About these data: all values are estimated by a machine-learned model of the named method and are neither calculated nor measured. Some random noise has been added.

For an interface holding Cl at a coverage of 0.56 ML between Nb(110) and rock salt-type MgO(001) (remark: this method failed a lab check: a work of adhesion's change between two substrates), the ML-r2SCAN+rVV10 impurity-modified work of separation is 0.51 J/m2.
Estimated work of separation after relaxation for Ni(111) on Si3N4(0001) (α-silicon nitride structure) with Cl at a dose of 5.8e14 cm^-2 where the two meet (remark: this method failed its lab check) (ML-r2SCAN+rVV10): 0.4 J/m².
Method: ML-r2SCAN+rVV10; property: relaxed interfacial work of separation; structure: Nb(110) in contact with baddeleyite-type HfO2(-111) across an interface containing B at 0.45 monolayer coverage (remark: this method failed a lab check: a work of adhesion's change between two substrates); value: 1.7 J/m2.
Here the relaxed adhesion energy (work per area to split the interface, minimized over which surface keeps the impurity) for an interface holding 1.9 atoms of O per square nanometre between Sb(0001) and X1 oxyorthosilicate-type La2SiO5(100) (remark: this method failed a lab check: a work of adhesion's change between two substrates) is given by ML-r2SCAN+rVV10 as 0.6 J/m².
Density functional theory with ML-r2SCAN+rVV10 puts the film-substrate work of separation (including relaxation, with the impurity remaining on the surface where it is more stable) for Cr(110) on LiTaO3(10-10) (lithium niobate structure) with a sheet density of 8.5e14 S atoms per cm² between them (remark: this method failed a lab check: a work of adhesion's change between two substrates) at 0.46 J/m².
Next is the Al3Sc(111)/rock salt-type ZrC(001) interface after the addition of 1.1e15 atoms/cm² of H (remark: not checked against measurements), where ML-r2SCAN puts the impurity-modified work of separation at 1.1 J/m2.
The ML-r2SCAN+rVV10 prediction for the interfacial work of separation of Pb(111) on AlF3(01-12) (rhombohedral trifluoride structure) with 0.89 ML of C between them (remark: this method failed a lab check: a work of adhesion's change between two substrates) is 0.45 J/m2.
Result for Mo2C(111) (ζ-Fe2N structure) covered first with 0.44 ML of F and then with TiN(001) (remark: this method has passed no lab check, and failed one on pairs that react), ML-r2SCAN+rVV10 level, work of adhesion (energy per area to part the interface into relaxed surfaces, leaving the impurity where the energy is lower): 1.72 J/m2.
What does ML-r2SCAN+rVV10 give for the relaxed work of adhesion of a layer of Au(111) on a substrate of VB(101) (CrB structure) with 10.4 atoms of H per square nanometre sandwiched between them (remark: this method has passed no lab check, and failed one on pairs that react)? 1.4 J/m2.
We consider Tl(0001) on W2C(101) (ζ-Fe2N structure) with O at 1/3 monolayer coverage between them (remark: not checked against measurements), for which the ML-r2SCAN interfacial work of separation (both surfaces relaxed, impurity retained by the one that binds it more strongly) is about 1.0 J/m².
For the relaxed separation work (lower of the values for leaving the impurity on the film or on the substrate) of an interface holding B at 0.23 monolayer coverage between Os(0001) and RuSi(110) (caesium chloride structure) (remark: this method has passed no lab check, and failed one on pairs that react), ML-r2SCAN+rVV10 yields 4.2 J/m².
In ML-r2SCAN+rVV10, the impurity-modified work of separation associated with the Cu(111)/MoSi-ended A15-type Mo3Si(001) stack with H at an areal density of 6.3 nm^-2 between the layers (remark: this method has passed no lab check, and failed one on pairs that react) is 2.7 J/m².
